Estimates, from a fitted model

compound | ML-estimated fundamental gap [eV]
Cu0.1Ni0.9O = 3.0
Cr1 O6 Sb2 = 2.0
Gd4 O4 S4 Ti1 = 1.1
F2Na2O6Se2Zr = 4.7
Ag5 S16 Sn2 Sr6 = 2.0
ErCr0.92Ga0.08O3 = 3.3
Ge1 Rb2 Se4 Zn1 (Pc) = 2.4
Gd0.06Y0.94AlSeO2 = 3.4
Na1 O6 Sc1 Zr2 = 5.2
K2 Se5 Si2 = 2.9
BiFe0.92Ni0.08O3 = 2.3
La0.84Y0.16H3 = 2.1
P-1 KSrP3O9 = 7.6
K3TaO4 = 4.7
O1 Se1 Sn1 = 1.5
I4/mcm CsPb2Br1.5Cl3.5 = 4.1
CdTeSb0.0085As0.0015 = 1.5
Ge3 Rb2 Te8 Zn1 = 1.1
CsNbS0.06O2.94 = 3.4
Mg0.25Ni0.75Cl2 = 3.4
NaEuGa4Se8 = 2.0
Ho1 Sb1 Se2 Ta1 Te1 = 0.37
AgBiS1.7O0.3 = 1.1
Na0.48Rb0.02CoO2 = 1.0